These calculated values have been blurred a little, so none is exact

orthorhombic YF3, interstitial Sb atoms [-1]
functional: approximate r2SCAN
remark: The r2SCAN search in 64 sites also met a path whose top is at only about 0.5 eV; The lowest form's or the saddle's largest moves, in the smaller cell and then in HSE06, add up to over 0.8 Å, so HSE06's value is less sure
migration barrier (within the (0 1 0) plane): 0.77 eV